These calculated values have been blurred a little, so none is exact.

Modelling Al on Zr's site next to Al on Zr's site in HfZrO4 (Pc, an ordered alloy) (remark: the host may rearrange around Al_Zr–Al_Zr(0); the host may rearrange around Al_Zr(+1)) with approximate HSE06, one finds that the binding energy (Fermi level at the host's own trapped hole's level, > 0 is attractive) is about 0.89 eV.
For In on Hf's site next to Zr on Hf's site in monoclinic HfO2 (P21/c), the binding energy (In_Hf⁰ + Zr_Hf⁰ ⇌ (In_Hf-Zr_Hf)⁰, > 0 is attractive) expected from approximate HSE06 is about 0.40 eV.
The binding energy (Y_Zr⁻¹ + V_O⁺² ⇌ (Y_Zr-V_O)⁺¹, > 0 is attractive) for the vacancy–Y complex (V_O–Y_Zr) in monoclinic zirconium(IV) oxide (P2₁/c), according to approximate HSE06, is 0.30 eV.
The approximate PBE0 result for the binding energy (N_O⁻¹ + N_O⁰ ⇌ (N_O-N_O)⁻¹, > 0 is attractive) of the N–N complex (N_O–N_O) in indium gallium zinc oxide (P2/m, chemically ordered alloy) is about 0.16 eV.
Approximate HSE06 | O on P's site next to Se on P's site in zinc-blende InP (F-43m) | binding energy (Fermi level at the valence band maximum, > 0 is attractive) | about 0.39 eV
The entry for the vacancy–C complex (V_W–C_S) in tungstenite (tungsten(IV) sulfide) (P6₃/mmc) records the approximate HSE06 binding energy (Fermi level at the valence band maximum, > 0 is attractive) as 1.73 eV.
For the binding energy (Na_Sr⁻¹ + Hᵢ⁺¹ ⇌ (Na_Sr-Hᵢ)⁰, > 0 is attractive) of the H–Na complex (Hᵢ–Na_Sr) in tetragonal strontium titanium trioxide (remark: sensitive to the host's soft mode; the perfect host can distort, which the reference lacks), approximate r2SCAN yields 0.40 eV.
The approximate r2SCAN functional places the binding energy (S_Ge⁰ + Fᵢ⁻¹ ⇌ (S_Ge-Fᵢ)⁻¹, > 0 is attractive) for the F–S complex (Fᵢ–S_Ge) in diamond-cubic germanium at 0.40 eV.
For a system consisting of the Zn–Na complex (Zn_Cu–Na_Cu) in cuprite (red copper oxide), the approximate HSE06 binding energy (Fermi level in the middle of the gap, > 0 is attractive) is -0.05 eV.
For reference, the approximate HSE06 binding energy (Fermi level at the valence band maximum, > 0 is attractive) for the O–Ga complex (Oᵢ–Ga_Zn) in indium gallium zinc oxide (P2/m, chemically ordered alloy) is about -1.3 eV.
The predicted binding energy (Ge_Si⁰ + N_O⁺¹ ⇌ (Ge_Si-N_O)⁺¹, > 0 is attractive) for the N–Ge complex (N_O–Ge_Si) in α-quartz silicon(IV) oxide (P3₂21), using approximate r2SCAN, is 0.2 eV.
[approximate r2SCAN] The binding energy (Mg_Hf⁻² + Ti_Hf⁰ ⇌ (Mg_Hf-Ti_Hf)⁻², > 0 is attractive) for the Ti–Mg complex (Ti_Hf–Mg_Hf) in monoclinic hafnium(IV) oxide (P2₁/c) is -0.1 eV.
Q: What is the approximate r2SCAN binding energy (Ge_Al⁻³ + Mg_Al⁻¹ ⇌ (Ge_Al-Mg_Al)⁻⁴, > 0 is attractive) for Ge on Al's site next to Mg on Al's site in alpha-Al2O3 (R-3c) (remark: some electrons of Ge_Al–Mg_Al(-4) may be the host's own; some electrons of Ge_Al(-3) may be the host's own)? A: -1.3 eV.
Turning to the Zr–Ta complex (Zr_Hf–Ta_Hf) in m-hafnium(IV) oxide, the approximate HSE06 binding energy (Fermi level in the middle of the gap, > 0 is attractive) amounts to about 0.39 eV.
